Machine-learning estimates, not calculations

[ML-estimated r2SCAN+rVV10] AlB2-type ThNi2(10-10)/tetragonal strontium disulfide (100) (remark: this method failed a lab check: work of separation): ideal work of separation (W_sep) = 3.06 J/m^2
[ML-estimated r2SCAN+rVV10] P63/mmc Re(0001) on I4/mcm V5Si3(110): ideal work of separation (W_sep) = 5.43 J/m^2
[ML-estimated r2SCAN+rVV10] β′-NbRu(111)/rock-salt potassium fluoride (100) (remark: this method failed a lab check: work of separation): ideal work of separation (W_sep) = 0.93 J/m^2
[ML-estimated r2SCAN+rVV10] P63/mmc PtSn(10-10) on Fm-3m LiF(100) (remark: this method failed a lab check: work of separation): ideal work of separation (W_sep) = 0.31 J/m^2
[ML-estimated r2SCAN+rVV10] Pm-3n Nb3Ge(100) on R-3m LiPb(01-12): ideal work of separation (W_sep) = 2.03 J/m^2
[ML-estimated r2SCAN+rVV10] Zr-terminated 211 MAX-type zirconium tin carbide (0001) with a nickel monoaluminide (110) overlayer (remark: this method has passed no lab check, and failed one on pairs that react): separation work = 3.89 J/m^2
[ML-estimated r2SCAN+rVV10] Pm-3m ScF3(110) on P63mc InN(11-20): ideal work of separation (W_sep) = 1.13 J/m^2
[ML-estimated r2SCAN+rVV10] Fd-3m HfW2(111) on P63/mmc Lu(0001): ideal work of separation (W_sep) = 4.17 J/m^2